Estimates, from a fitted model

For each compound: ML-estimated band gap [eV]; ML-estimated modulus of compression [GPa]; ML-estimated linear coefficient of thermal expansion [10⁻⁶/K]
Yb2ZnSe4 = 1.82 59 10.1
Cs0.94Rb0.06F = 9.67 24.8 33.2
Li3LaNiN2O9 = 3.43 72 20.8
Ca4Bi2Te = 0.81 38.3 16.9
Cd0.87In0.13S = 2.45 58 4.4
Cs4Sn(HgI4)3 = 1.50 13.0 32.6
Ga2PbSe0.04S3.96 = 2.50 35.3 12.3
Lu6Zn3SiNi2O16 = 3.90 175 8.9
CeBrO = 3.09 53 16.5
NaPNiS4 = 1.82 25.6 19.5
FeZn0.9Ag0.1Mo3O8 = 1.17 165 7.3
Mg2Si0.41Ge0.59 = 0.73 54 13.7
Sn0.6In0.4Bi2Te4 = 0.25 36.1 17.5
La4Al0.4Ga0.6BiS9 = 2.02 61 12.5
Ge0.2Se2Si0.8 = 2.27 21.4 12.3
Y0.75InCr0.25O3 = 3.06 172 9.4
Cd0.8Cu2.2NO0.396 = 1.14 111 11.9
RbNd0.1Sm0.9GeSe4 = 2.17 22.9 18.8
CsBiO2 = 2.90 24.2 24.3
Bi2Te0.27S2.73 = 0.80 37.8 15.0
As2S4.25O0.75 = 2.40 11.2 22.4
Ba3Bi0.2Sb1.8S7 = 1.98 32.2 14.9
Ca0.99La0.01SnO3 = 4.61 164 9.4
Cs2HfCl4Br2 = 4.71 13.8 33.8